Machine-learning estimates, not calculations

When InGaAs2 (001) (P-4m2) [zincblende (100)] grown on CaMg2As2 (10-11) (P-3m1) is calculated with ML-predicted r2SCAN+rVV10, the interface separation energy is 0.8 J m⁻².